Learned estimates of DFT results for possibly hypothetical materials (not simulated directly)

Crystal & Symmetry & Functional & Result \\
\hline
AgScOS & R3m & ML-DFT (r2SCAN) & electronic permittivity by r2SCAN 6.7 \\
triclinic MnAlCoBiO$_{6}$ & P-1, No. 2 & ML-r²SCAN+U and HSE06 & electronic permittivity 5.5 \\
ZnAl2Se4 & Imma & ML-DFT (r2SCAN) & electronic permittivity 7.2 \\
monoclinic RbKCoO$_{3}$ & P2$_{1}$/m, No. 11 & ML-hybrid DFT (HSE06) & electronic permittivity 3.3 \\
monoclinic NaBa$_{4}$Zn$_{2}$ScS$_{8}$ & C2/m, No. 12 & ML-DFT (r2SCAN) & electronic permittivity by r2SCAN 5.1 \\
monoclinic LiBi$_{3}$S$_{5}$ & C2/m, No. 12 & ML-hybrid DFT (HSE06) & electronic permittivity 11 \\
tetragonal HgGaAlS$_{4}$ & I-4, No. 82 & ML-hybrid DFT (HSE06) & electronic permittivity 5.4 \\
C4H12N2O8SeU & C2/m & ML-DFT (r2SCAN) & electronic permittivity 2.8 \\
monoclinic Sc$_{2}$GeO$_{4}$ & C2/m, No. 12 & ML-DFT (r2SCAN) & electronic permittivity by r2SCAN 5.1 \\
orthorhombic Ca$_{3}$ZnSi$_{2}$O$_{8}$ & Pmc2$_{1}$, No. 26 & ML-HSE06, on the structure from r²SCAN+U & electronic permittivity 2.8 \\
tetragonal MgGa$_{2}$Te$_{4}$ & I-4, No. 82 & ML-DFT (r2SCAN) & electronic permittivity by r2SCAN 7.6 \\
monoclinic B$_{3}$S$_{3}$Br$_{3}$ & P2$_{1}$/c, No. 14 & ML-DFT (r2SCAN) & electronic permittivity by r2SCAN 3.7 \\